# Machine-learning estimates (not simulated directly)

When monolayer PtTe2 supported on ZrSiSe is calculated with ML-r2SCAN+rVV10 with HSE06 band edges (remark: this method failed a lab check), the electron barrier is 0.9 eV. We ran ML-r²SCAN on Sr2La3TaAl2Zn2 (P6322) and found that its shear modulus is 20 GPa. We ran ML-r²SCAN on SnSiIn(100) (No. 131) and found that its surface energy is 0.6 J/m2. We ran ML-r²SCAN on a pair of Mg_Cd and Cd_Mg antisite defects in ordered Mg0.25Cd0.75S (No. 215) (charge: 0) and found that its energy to exchange two nearby atoms is 0.0 eV. We ran ML-r²SCAN on Sc2Cr4Si3C3 (No. 15) and found that its estimated band gap is 0.0 eV. We ran ML-HSE on GaSb2Te4 (No. 166) and found that its estimated band gap is 0.0 eV. We ran ML-r2SCAN+rVV10 with HSE06 band edges on Fm-3m GeTe(110) on Cmc21 SrBi2Ta2O9(100) and found that its valence offset (film less substrate) is 3.6 eV. We ran ML-G0W0 with spin-orbit coupling on Mg2HgZnTe4 (No. 121) and found that its estimated band gap is 2.1 eV. When Sc4Ni2PdAg (R-3m) is calculated with ML-r²SCAN, the phonon-limited resistivity at 300 K is 16 μΩ cm. We ran ML-HSE06 + SOC on the junction between Al0.875Ga0.125As0.0625Sb0.9375 and In0.875Al0.125As0.875Sb0.125 on GaSb(001) (remark: this method failed a lab check) and found that its hole barrier from the first layer into the second is 0.1 eV. We ran ML-r2SCAN+rVV10 on amorphous Ge46Hf41Te13 oxide (remark: a learned potential made the glass) and found that its Young's modulus is 81 GPa. We ran ML-r²SCAN on GaHf2NbO8 (I-42m) (at 300 K) and found that its isotopically pure lattice thermal conductivity is 4 W/(m K). When SiO2/HfO2 (amorphous, oxide dipole layer with Ag/Dy = 50/50) is calculated with ML-r²SCAN (remark: a learned potential made the glass; this method failed a lab check; the HfO2 is largely crystalline), the threshold shift is -0.83 V. We ran ML-HSE06 + SOC on the junction between In0.625Al0.0625Ga0.3125As and AlAsP (P content 68.75%) on InAs0.375P0.625(001) (remark: this method failed a lab check) and found that its hole barrier from the first layer into the second is 0.4 eV. We ran ML-GGA-PBEsol on the (101) surface of CaCe3Zn2As3O3 (I4/mmm) and found that its work function is 3.0 eV. We ran ML-r2SCAN with HSE06 band edges on a Sb-on-Al substitution (Sb_{Al}) in chalcopyrite Ga0.5Al0.5P (in the growth that favours it most) (remark: further charges may be stable) and found that its formation energy with Fermi level in mid gap is 1.6 eV. We ran ML-r²SCAN on an AuIn2 contact on GaSb(001) and found that its interface energy is 0.6 J/m². We ran ML-r²SCAN on YAu8In2(60-1) (No. 12) and found that its surface energy is 0.8 J/m2. We ran ML-RPBE on the (01-11) surface of Nd2GdO3 (P-3m1) and found that its adsorption energy of H by RPBE is -0.7 eV. When Rh in dilute solid solution in face-centered cubic Pd is calculated with ML-r²SCAN, the heat of solution from its element is 0.2 eV. We ran ML-r2SCAN+rVV10 on K(110) on ZnGa2O4(001) (spinel structure) (remark: this method failed a lab check) and found that its work of separation is 0.9 J/m². When Hf3Zn3Ni2PtRh3 (F-43m) is calculated with ML-r2SCAN+rVV10, the estimated band gap is 0.0 eV. When an O-site vacancy (V_{O}) in Ge(SeO3)2 (No. 14) is calculated with ML-HSE (remark: further charges may be stable), the transition level above valence band (+1/0) is 2.4 eV. We ran ML-r²SCAN on Ba3Pd2P2(110) (No. 71) and found that its surface energy is 0.6 J/m2. We ran ML-r2SCAN+U on La2NiMnO6(10-14) (No. 148) (from the bulk band edges) and found that its ionization energy is 6.1 eV. We ran ML-r2SCAN+rVV10 on AgCuPtS2 (No. 36) (at 300 K) and found that its isotopically pure lattice thermal conductivity is 1.3 W/(m K). When AgCd2BiTe4(101) (No. 121) is calculated with ML-r²SCAN, the surface energy is 0.2 J/m2. We ran ML-r2SCAN+rVV10 with HSE06 band edges on perovskite LaRhO3(001) with a monoclinic ZrSe3(001) overlayer and found that its valence offset (film less substrate) is 0.2 eV. We ran ML-r²SCAN on the (100) surface of V3W3B4 (Amm2) and found that its work function is 4.2 eV. When AcPtBi (No. 62) is calculated with ML-r²SCAN, the estimated band gap is 0.0 eV. When Y8CoGa3 (No. 186) is calculated with ML-r²SCAN, the estimated band gap is 0.0 eV. When As on the Cs site (As_{Cs}) in Cs5Ag5ZnAs4 (No. 62) is calculated with ML-r2SCAN with HSE06 band edges (remark: further charges may be stable), the transition level above valence band (0/-1) is 1.4 eV.